Machine-learning estimates, not calculations

crystal  symmetry  system  functional  result
bixbyite In2O3  Ia-3  vacancy of In next to interstitial Ni  ML-HSE06  complex binding energy (n-type limit, E_F = E_c, positive if bound) 3.76 eV
rutile germania  -  Ni interstitial next to Sc replacing Ge (Ni_i–Sc_Ge)  estimated HSE06  complex binding energy (neutral pair from neutral constituents, positive if bound) 3.41 eV
gallium nitride  -  Cu interstitial next to a C interstitial (Cu_i–C_i)  ML-predicted HSE06  complex binding energy ((C_i-Cu_i)^{+1} formed from C_i^{0} + Cu_i^{+1}, positive if bound) 0.94 eV
zinc-blende GaAs  F-43m  C on As's site next to W on Ga's site  ML-HSE06  complex binding energy ((C_As-W_Ga)^{+1} formed from C_As^{-1} + W_Ga^{+2}, positive if bound) 0.67 eV
monoclinic hafnia  P2_1/c, monoclinic  Zr replacing Hf next to Nb replacing Hf (Zr_Hf–Nb_Hf)  surrogate HSE06  complex binding energy ((Nb_Hf-Zr_Hf)^{+1} formed from Nb_Hf^{+1} + Zr_Hf^{0}, positive if bound) 0 eV
silicon  -  substitutional In next to substitutional Ag (In_Si–Ag_Si)  ML-predicted HSE06  complex binding energy (E_F = E_v + E_g/2, positive if bound) 0.97 eV
theta-Al2O3  C2/m  Sn on Al's site next to interstitial vanadium (V, which isn't a vacancy)  estimated HSE06  complex binding energy ((Sn_Al-vanadium_i)^{+2} formed from Sn_Al^{+1} + vanadium_i^{+1}, positive if bound) -0.37 eV
hexagonal boron nitride  -  Si replacing B next to Sb replacing B (Si_B–Sb_B)  ML-predicted HSE06  complex binding energy (p-type limit, E_F = E_v, positive if bound) -1.61 eV
beta-Ga2O3  C2/m  Lu on Ga's site next to interstitial H  estimated HSE06  complex binding energy (neutral pair from neutral constituents, positive if bound) 0.1 eV
C  Fd-3m  Hf on C's site next to W on C's site  ML-HSE06  complex binding energy (n-type limit, E_F = E_c, positive if bound) 1.25 eV
zinc selenide  -  vacant Zn site next to Be replacing Zn (Va_Zn–Be_Zn)  surrogate HSE06  complex binding energy ((Be_Zn-Va_Zn)^{0} formed from Be_Zn^{0} + Va_Zn^{0}, positive if bound) 0.2 eV
rutile SnO2  P42/mnm  Be on Sn's site next to Mg on Sn's site  ML-HSE06  complex binding energy (E_F = E_v + E_g/2, positive if bound) 0.79 eV
sinoite (disilicon dinitride oxide)  -  In replacing Si next to C replacing N (In_Si–C_N)  estimated HSE06  complex binding energy (neutral pair from neutral constituents, positive if bound) 0.67 eV
monoclinic zirconium dioxide  -  Na replacing Zr next to As replacing O (Na_Zr–As_O)  surrogate HSE06  complex binding energy ((As_O-Na_Zr)^{0} formed from As_O^{+3} + Na_Zr^{-3}, positive if bound) 3.17 eV
cadmium telluride  -  C replacing Te next to As replacing Te (C_Te–As_Te)  surrogate HSE06  complex binding energy ((As_Te-C_Te)^{-3} formed from As_Te^{-1} + C_Te^{-2}, positive if bound) -0.38 eV
alpha-quartz silica  -  Cu interstitial next to As replacing Si (Cu_i–As_Si)  ML-predicted HSE06  complex binding energy (n-type limit, E_F = E_c, positive if bound) 0.26 eV